Calculated results with some random noise added

[approximate HSE06] 4H-SiC, As_Si-Cl_C pair: E_B (neutral) = 1.71 eV
[approximate HSE06] monoclinic HfO2 (space group P21/c), Sc on the Hf sublattice with an empty O lattice site as its nearest neighbour: ε(+1/0) referenced to the valence band edge = 4.03 eV